Machine-learning estimates for possibly hypothetical materials:

When rhombohedral Fr3Zn7TlSn6Sb10 (R3c) (temperature: 300) is calculated with ML-DFT (r2SCAN), the mean lattice thermal conductivity with one isotope of each element at 300 K by the Boltzmann equation in r2SCAN is 0.39 W/(m K). When Si0.6Al0.4O0.72N0.72 glass is calculated with ML-DFT (r2SCAN) (remark: a learned potential made the glass), the static dielectric constant is 7.9. We ran ML-r2SCAN+rVV10 on monolayer SnSe2 on Al(111) and found that its unrelaxed work of separation is 4.88 J/m². When monolayer SnS on Ta(111) is calculated with ML-r2SCAN+rVV10, the unrelaxed work of separation is 5.29 J/m². We ran ML-DFT (r2SCAN) on monoclinic C7H13NO4 (Pc) and found that its bulk modulus is 15.4 GPa. We ran ML-DFT (r2SCAN) on the YGa2/Ga2AsSb (001) interface and found that its interface energy is 0.29 J/m². When Ti3Al12Ge4C8 (Fmmm) is calculated with ML-DFT (r2SCAN), the resistivity at 300 K is 38.4 μΩ cm. When a (0001)-oriented trigonal Cd3Sn3Sb2I12 surface (P3m1) is calculated with ML-r2SCAN+rVV10, the surface energy is 0.11 J/m².